As41Te45Se14 glass by ML-r2SCAN+rVV10 (remark: a learned potential made the glass) → Young's modulus 18.5 GPa
amorphous P49W38Ga13 oxide by ML-r2SCAN+rVV10 (remark: a learned potential made the glass) → Young's modulus 41.0 GPa
Ga26Ge23S51 glass by ML-r2SCAN+rVV10 (remark: a learned potential made the glass) → Young's modulus 46.3 GPa
Al0.44Hf0.41Y0.15O0.65N0.704 glass by ML-r2SCAN+rVV10 (remark: a learned potential made the glass) → Young's modulus 156 GPa
Ag12Te5Se83 glass by ML-r2SCAN+rVV10 (remark: a learned potential made the glass) → Young's modulus 18.8 GPa
(HfO2)0.68(BaO)0.21(ZrO2)0.11 glass by ML-r2SCAN+rVV10 (remark: a learned potential made the glass) → Young's modulus 105 GPa
Si4C96 glass (at.%, mass density 2.985 g cm⁻³) by ML-r2SCAN+rVV10 (remark: a learned potential made the glass) → Young's modulus 589 GPa
Al51Si35C5H9 glass (mass density 1.777 g cm⁻³) by ML-r2SCAN+rVV10 (remark: a learned potential made the glass) → Young's modulus 71 GPa
Sn66N34 glass (mass density 2.445 g cm⁻³) by ML-r2SCAN+rVV10 (remark: a learned potential made the glass) → Young's modulus 79 GPa
Si0.9Ta0.1O1.466N0.39 glass by ML-r2SCAN+rVV10 (remark: a learned potential made the glass) → Young's modulus 96 GPa
Mg37Se63 glass by ML-r2SCAN+rVV10 (remark: a learned potential made the glass) → Young's modulus 36.6 GPa
amorphous Hf53La37Ti10 oxynitride with 21% N by ML-r2SCAN+rVV10 (remark: a learned potential made the glass) → Young's modulus 113 GPa